| crystal | space group | case | theory | ionization potential (IP) [eV] |
|---|---|---|---|---|
| NaCdAlP$_{2}$ | P2/m | (130) face | ML-r²SCAN | 4.38 |